Compound  Method  Remark  Energy of formation [eV atom⁻¹]
melt-quenched amorphous Si0.426B0.479C0.096:H (6 at.% H, ρ = 2.195 g/cm³)  ML-r2SCAN+rVV10  a learned potential made the glass  0.30
melt-quenched amorphous Te-Zr-Ti-O (cation ratio Te:Zr:Ti = 53:26:21)  ML-r2SCAN+rVV10  a learned potential made the glass  -2.21
amorphous P87Si13 oxide  ML-r2SCAN+rVV10  a learned potential made the glass  -2.29
melt-quenched amorphous S-Ge-Te (32 at.% Ge and 6 at.% Te, balance S)  ML-r2SCAN+rVV10  a learned potential made the glass  -0.24
a-Ti-Pd (47 at.% Pd, balance Ti)  ML-DFT (r2SCAN)  a learned potential made the glass  -0.38
a-Ir-W (23 at.% W, balance Ir)  ML-DFT (r2SCAN)  a learned potential made the glass  0.04
a-Ga-Mo-Hf-Fe (23 at.% Mo, 23 at.% Hf and 17 at.% Fe, balance Ga)  ML-DFT (r2SCAN)  a learned potential made the glass  -0.06
melt-quenched amorphous silicon potassium oxide (K/(Si+K) = 0.33)  ML-r2SCAN+rVV10  a learned potential made the glass  -2.84